formula & symmetry & system & theory & remark & result \\
\hline
MgHgSb2 & P21/c & Hg on Sb's site, in the growth that favours it most & ML-r2SCAN with HSE06 band edges & further charges may be stable & E_form (E_F at midgap) 0.86 eV \\
TlGeS2 & Pnma & Cu in an interstitial position, Δμ at the growth limit of lowest defect ΔH_f & ML-r2SCAN+rVV10 with HSE06 band edges & further charges may be stable & E_form (E_F at midgap) 0.62 eV \\
Sc2Se2S & C2/m & interstitial H & an ML model of the study of a defect (r2SCAN, against HSE06's band edges) & further charges may be stable & formation energy of the defect with the Fermi level at mid-gap, under growth conditions that favour it 1.16 eV \\
TlTa4Sb11O32 & P1 & N substitutional on O, Δμ at the growth limit of lowest defect ΔH_f & ML-r2SCAN with HSE06 band edges & further charges may be stable & E_form (E_F at midgap) 3.19 eV \\
CaBiSe2F & P4/nmm & H in an interstitial position & an ML model of the study of a defect (r2SCAN+rVV10, against HSE06's band edges) & further charges may be stable & formation energy of the defect with the Fermi level at mid-gap, under growth conditions that favour it 0.76 eV \\
NaZnAsS3 & P-31m & N substitutional on S & an ML model of the study of a defect (r2SCAN, against HSE06's band edges) & further charges may be stable & formation energy of the defect with the Fermi level at mid-gap, under growth conditions that favour it 2.48 eV \\
CdZnS2 & Pmc2_1 & Ni in an interstitial position, Δμ at the growth limit of lowest defect ΔH_f & ML-r2SCAN with HSE06 band edges & further charges may be stable & E_form (E_F at midgap) 1.54 eV \\
Al2BiSb & I-42d & Tb on Al's site, in the growth that favours it most & ML-r2SCAN+rVV10 with HSE06 band edges & further charges may be stable & E_form (E_F at midgap) 2.16 eV \\
Ra2YNbO6 & Fm-3m & Ti substitutional on Nb, Δμ at the growth limit of lowest defect ΔH_f & ML-r2SCAN with HSE06 band edges & further charges may be stable & E_form (E_F at midgap) -0.61 eV \\
wadeite (K2ZrSi3O9) & - & vanadium substitutional on Zr, Δμ at the growth limit of lowest defect ΔH_f & ML-r2SCAN with HSE06 band edges & further charges may be stable & E_form (E_F at midgap) 0.36 eV \\
NaAgSnTe2 & Pnma & H in an interstitial position & an ML model of the study of a defect (r2SCAN+rVV10, against HSE06's band edges) & further charges may be stable & formation energy of the defect with the Fermi level at mid-gap, under growth conditions that favour it 1.58 eV \\
Sr2GeSe4 & Ama2 & vacant Se site, Δμ at the growth limit of lowest defect ΔH_f & ML-r2SCAN+rVV10 with HSE06 band edges & further charges may be stable & E_form (E_F at midgap) 1.49 eV \\
Cu2MgSnTe4 & I-42m & Li on Mg's site, in the growth that favours it most & ML-r2SCAN+rVV10 with HSE06 band edges & further charges may be stable & E_form (E_F at midgap) 0.08 eV \\
Ba2GeAs2 & P2_1/c & S substitutional on As, Δμ at the growth limit of lowest defect ΔH_f & ML-r2SCAN+rVV10 with HSE06 band edges & further charges may be stable & E_form (E_F at midgap) 1.15 eV \\
Al2MoO6 & P4_2/mnm & Nb substitutional on Mo, Δμ at the growth limit of lowest defect ΔH_f & ML-r2SCAN with HSE06 band edges & further charges may be stable & E_form (E_F at midgap) 1.59 eV \\
Sn4GeS10 & R-3m & Y substitutional on Ge, Δμ at the growth limit of lowest defect ΔH_f & ML-r2SCAN+rVV10 with HSE06 band edges & further charges may be stable & E_form (E_F at midgap) 1.31 eV \\
FeNbO4 & C2/m & O self-interstitial, Δμ at the growth limit of lowest defect ΔH_f & ML-r2SCAN with HSE06 band edges & further charges may be stable & E_form (E_F at midgap) 2.33 eV \\
Be4CdPo4Te & I-4 & H in an interstitial position & an ML model of the study of a defect (r2SCAN, against HSE06's band edges) & further charges may be stable & formation energy of the defect with the Fermi level at mid-gap, under growth conditions that favour it 1.28 eV \\
Ge2SiS6 & Fdd2 & S self-interstitial, Δμ at the growth limit of lowest defect ΔH_f & ML-r2SCAN with HSE06 band edges & further charges may be stable & E_form (E_F at midgap) 0.96 eV \\
La6TcO12 & R-3 & Tc vacancy, in the growth that favours it most & ML-r2SCAN with HSE06 band edges & further charges may be stable & E_form (E_F at midgap) 4.45 eV \\
CuGaSeS & I2_12_12_1 & F substitutional on S, Δμ at the growth limit of lowest defect ΔH_f & ML-r2SCAN with HSE06 band edges & further charges may be stable & E_form (E_F at midgap) 1.56 eV \\
SrP3 & C2/m & O substitutional on P, Δμ at the growth limit of lowest defect ΔH_f & ML-r2SCAN+rVV10 with HSE06 band edges & further charges may be stable & E_form (E_F at midgap) 2.28 eV \\
CdZn2Be2S5 & P1 & P substitutional on S & an ML model of the study of a defect (r2SCAN+rVV10, against HSE06's band edges, with one trapped carrier's self-interaction removed) & further charges may be stable & formation energy of the defect with the Fermi level at mid-gap, under growth conditions that favour it 0.68 eV \\
ScAl3N3 & P63/mmc & Al vacancy, in the growth that favours it most & ML-r2SCAN with HSE06 band edges & further charges may be stable & E_form (E_F at midgap) 1.46 eV \\